{"formula": "ZnSnP2", "sg": "#122", "case": "(001)-oriented surface", "xc": "ML-r²SCAN+rVV10", "surface energy per unit area [J m⁻²]": 1.0}